CaCu6Ir6 in P3m1 was studied in ML-DFT-r2SCAN, where its plasma frequency equals 3.76 eV. TaNi5C3 in C2/m was studied in ML-r2SCAN, from the Fermi surface, where its mean plasma frequency equals 3.02 eV.